Estimates for ideal, clean interfaces

Within ML-r²SCAN+rVV10, ZrB$_{2}$ (11$\bar{2}$0) grown on SrMg$_{2}$N$_{2}$ (10$\bar{1}$1) (remark: this method failed a lab check: work of separation) is found to have a work of separation of 1.9 J/m².